Surrogate-model predictions

surrogate r2SCAN+rVV10 gives Pt(111) deposited on RbHoSe₂(11-20) (remark: this method failed a lab check: work of separation) a work per unit area to separate the interface into two free surfaces of 1.59 J m-2.
surrogate r2SCAN+rVV10 predicts that Ti₂N(210) deposited on WC(10-10) has a work per unit area to separate the interface into two free surfaces of 5.31 J m-2.